Estimates, from a fitted model

The tabulated ML-estimated transverse sound speed of Ba0.99Sr0.01 is 1.32 km/s.